Rough figures, taken from calculations and perturbed at random

c-Si, 1NN complex of substitutional Bi on the Si site with P occupying one Si site | approximate HSE06 | transition level above valence band (+2/+1) 0.8 eV
hafnon, HfSiO4, P_Si substitution | approximate HSE06 (remark: some electrons of P_Si(-3) may be the host's own; some electrons of P_Si(-5) may be the host's own; P_Si(-5) may not be converged) | transition level above valence band (-3/-5) 6.88 eV
2H-WSe2 in P63/mmc, P substituting for Se with substitutional P on the Se site as its nearest neighbour | approximate HSE06 (remark: P_Se–P_Se(-1) has its parts in two layers; P_Se–P_Se(-2) has its parts in two layers) | thermodynamic charge transition level (-1/-2) from the valence band 0.11 eV
zinc-blende GaAs, Mg_Ga-V_Ga pair | approximate HSE06 (remark: Mg_Ga–v_Ga can rearrange into a lower defect) | -3/-4 thermodynamic level (from VBM) 1.06 eV
quartz-type GeO2, N on O's site next to P on Ge's site | approximate HSE06 | +2/+1 charge-state transition energy above the VBM 0.16 eV
Hf0.5Zr0.5O2 in hafnia's polar orthorhombic form, with Hf and Zr in alternate (001) planes, Al_Hf-Sr_Hf pair | approximate HSE06 (remark: the host may rearrange around Al_Hf–Sr_Hf(0); the host may rearrange around Al_Hf–Sr_Hf(-1)) | transition level above valence band (0/-1) 0.66 eV
monoclinic HfO2, 1NN complex of a single Nb atom replacing Hf with one N atom in an interstitial position | approximate HSE06 (remark: Nb_Hf–N_i(-3) can rearrange into a lower defect; Nb_Hf–N_i can rearrange into a lower defect) | thermodynamic charge transition level (-3/-4) from the valence band 4.98 eV
zinc-blende AlAs, O on As's site | approximate HSE06 | E(0/-1) − E_VBM 1.49 eV
α-quartz SiO2, complex of carbon in place of one silicon atom and magnesium substituting for silicon | approximate HSE06 (remark: C_Si–Mg_Si(+2) can rearrange into a lower defect; the host may rearrange around C_Si–Mg_Si(+2); the host may rearrange around C_Si–Mg_Si(+1); C_Si–Mg_Si can rearrange into a lower defect) | location of ε(+2/+1) above the valence band edge 0.59 eV
wurtzite ZnO, Ag_Zn-V_Zn complex | approximate HSE06 | ε(-1/-2) referenced to the valence band edge 1.47 eV
wurtzite AlN in P63mc, Li_Al-V_N pair | approximate HSE06 | E(-1/-2) − E_VBM 5.7 eV
wurtzite GaN, nearest-neighbour pair of a single Be atom replacing Ga and the Zn_Ga substitutional defect | approximate HSE06 (remark: the host may rearrange around Be_Ga–Zn_Ga(+1)) | transition level above valence band (+1/-1) 0.82 eV
α-Al2O3, Ca on Al's site next to Y on Al's site | approximate HSE06 | ε(+1/0) referenced to the valence band edge 0.91 eV
bixbyite In2O3 in Ia-3, Ga_In-Ga_In complex | approximate HSE06 | energy of the +1/0 transition above the valence band top 0.71 eV
rhombohedral LaAlO3 in R-3c, La vacancy with H at an interstitial site as its nearest neighbour | approximate HSE06 (remark: v_La–H_i(-4) is lower with its parts further apart; at or just beyond a band edge in HSE06) | -2/-4 charge-state transition energy above the VBM 5.27 eV
InGaZnO4 in P2/m, V_In defect and an extra H atom between lattice sites side by side, an ordered alloy | approximate HSE06 | -1/-2 level relative to the VBM 1.77 eV
wurtzite BeO, B_Be-V_Be pair | approximate HSE06 | E(+1/0) − E_VBM 0.98 eV
zinc-blende InP, Cd_In substitutional defect and one Mg atom in place of a host In atom side by side | approximate HSE06 | -1/-2 ionization level above the VBM 0.3 eV
monoclinic ZrO2, Hf_Zr substitution beside fluorine on the oxygen site | approximate HSE06 | +1/0 level, VBM-referenced 5.36 eV